Ca2Sc3ZnAl4 (No. 115) by ML-r²SCAN → ε″ (interband, 1.5 eV) 25.1